Estimated by a model fitted to DFT

With estimated r2SCAN+rVV10, we obtain for P42/mnm RuO2(100) on I4/mcm CsN3(112) (remark: this method failed a lab check: work of separation) an ideal work of separation (W_sep) of 0.98 J m-2.
With estimated r2SCAN+rVV10, we obtain for SrBi₂Ta₂O₉(110) (Cmc2₁)/CuGaSe₂(101) (I4̄2d) an ideal work of separation (W_sep) of 0.9 J m-2.
Calculations on Cu(110) (Fm3̄m)/Ba₂ZnBi₂(010) (Ibam) with estimated r2SCAN+rVV10 (remark: this method failed a lab check: work of separation) yield an ideal work of separation (W_sep) of 1.36 J m-2.
Calculations on LaZn₅(112̄1) (P6/mmm)/ThGe(100) (Fm3̄m) with estimated r2SCAN+rVV10 yield an ideal work of separation (W_sep) of 1.85 J m-2.
With estimated r2SCAN+rVV10, we obtain for YCo₅(112̄1) (P6/mmm)/MgAu(110) (Pm3̄m) an ideal work of separation (W_sep) of 2.61 J m-2.
Calculations on NbPd₃(101) (I4/mmm)/HfTe₃(001) (P2₁/m) with estimated r2SCAN+rVV10 yield an ideal work of separation (W_sep) of 2.53 J m-2.
With estimated r2SCAN+rVV10, we obtain for Co(100) (Fm3̄m)/Ta₂O₅(110) (C2/c) (remark: this method failed a lab check: work of separation) an ideal work of separation (W_sep) of 1.15 J m-2.
With estimated r2SCAN+rVV10, we obtain for Pmmn CuTe(001) on Pnma Ca3AsN(110) (remark: this method failed a lab check: work of separation) an ideal work of separation (W_sep) of 0.66 J m-2.
With estimated r2SCAN+rVV10, we obtain for ZrMo₂(111) (Fd3̄m)/Sc₂O₂S(0001) (P6₃/mmc) (remark: this method failed a lab check: work of separation) an ideal work of separation (W_sep) of 1.63 J m-2.
Calculations on YPt₂(110) (Fd3̄m)/Ti₃SiC₂(0001) (P6₃/mmc) with estimated r2SCAN+rVV10 yield an ideal work of separation (W_sep) of 4.36 J m-2.
With estimated r2SCAN+rVV10, we obtain for AgMg(110) on VB(111) (CrB structure) (remark: this method has passed no lab check, and failed one on pairs that react) a separation work of 2.45 J m-2.
Calculations on Pa-3 ZnSe2(110) on F-43m BP(110) with estimated r2SCAN+rVV10 yield an ideal work of separation (W_sep) of 1.28 J m-2.
Calculations on Sb(0001)/Li₂CO₃(001) (zabuyelite type) with estimated r2SCAN+rVV10 (remark: this method failed a lab check: a work of adhesion's change between two substrates) yield a separation work of 0.23 J m-2.
With estimated r2SCAN+rVV10, we obtain for Ti₃AlN(100) (Pm3̄m)/Ag₂O(100) (Pn3̄m) (remark: this method failed a lab check: work of separation) an ideal work of separation (W_sep) of 4.44 J m-2.
With estimated r2SCAN+rVV10, we obtain for R-3m CdCN2(01-12) on Fm-3m LiBr(100) an ideal work of separation (W_sep) of 0.37 J m-2.
With estimated r2SCAN+rVV10, we obtain for PbS(100) (Fm3̄m)/TmNiSb(110) (F4̄3m) an ideal work of separation (W_sep) of 1.4 J m-2.
Calculations on Ta₂B(001) (I4/mcm)/NbC(100) (Fm3̄m) with estimated r2SCAN+rVV10 yield an ideal work of separation (W_sep) of 3.94 J m-2.
Calculations on Im-3m K(110) on Fm-3m HfB12(111) with estimated r2SCAN+rVV10 yield an ideal work of separation (W_sep) of 1.71 J m-2.
Calculations on CaCl₂(100) (Pnnm)/Ag₂GeS₃(110) (Cmc2₁) with estimated r2SCAN+rVV10 yield an ideal work of separation (W_sep) of 0.23 J m-2.
Calculations on CoSi(110) (P2₁3)/HfO₂(100) (P4₂/nmc) with estimated r2SCAN+rVV10 (remark: this method failed a lab check: work of separation) yield an ideal work of separation (W_sep) of 1.42 J m-2.
With estimated r2SCAN+rVV10, we obtain for ErMg(100) (Pm3̄m)/Tm₂O₂S(0001) (P3̄m1) (remark: this method failed a lab check: work of separation) an ideal work of separation (W_sep) of 2.39 J m-2.
With estimated r2SCAN+rVV10, we obtain for Fm-3m VH2(110) on F-43m GaAs(110) (remark: this method failed a lab check: work of separation) an ideal work of separation (W_sep) of 1.52 J m-2.
Calculations on Pm-3m AuZn(100) on Fm-3m PbTe(100) with estimated r2SCAN+rVV10 (remark: this method failed a lab check: work of separation) yield an ideal work of separation (W_sep) of 1.12 J m-2.
Calculations on MoB(001) (I4₁/amd)/CuCrO₂(11̄02) (R3̄m) with estimated r2SCAN+rVV10 (remark: this method failed a lab check: work of separation) yield an ideal work of separation (W_sep) of 2.33 J m-2.
Calculations on NbAs₂(201̄) (C2/m)/RbHoO₂(101̄1) (R3̄m) with estimated r2SCAN+rVV10 (remark: this method failed a lab check: work of separation) yield an ideal work of separation (W_sep) of 0.72 J m-2.
Calculations on HfSi(110) (Pnma)/Ni(100) (Fm3̄m) with estimated r2SCAN+rVV10 yield an ideal work of separation (W_sep) of 3.98 J m-2.
Calculations on Sr₃GaN₃(0001) (P6₃/m)/ZnO(112̄0) (P6₃mc) with estimated r2SCAN+rVV10 yield an ideal work of separation (W_sep) of 1.75 J m-2.
Calculations on ScAuSn(100) (F4̄3m)/LiF(100) (Fm3̄m) with estimated r2SCAN+rVV10 yield an ideal work of separation (W_sep) of 0.32 J m-2.
Calculations on PdSi(101) (Pnma)/VRh₃(100) (Pm3̄m) with estimated r2SCAN+rVV10 yield an ideal work of separation (W_sep) of 3.93 J m-2.
With estimated r2SCAN+rVV10, we obtain for Zr₂Si(211) (I4/mcm)/GeTe(111) (Fm3̄m) (remark: this method failed a lab check: work of separation) an ideal work of separation (W_sep) of 1.93 J m-2.
Calculations on Ti₂AlC(0001) (P6₃/mmc)/LaB₆(111) (Pm3̄m) with estimated r2SCAN+rVV10 yield an ideal work of separation (W_sep) of 3.78 J m-2.
Calculations on SrAg₅(101̄0) (P6/mmm)/TaO₂(110) (P4₂/mnm) with estimated r2SCAN+rVV10 yield an ideal work of separation (W_sep) of 1.49 J m-2.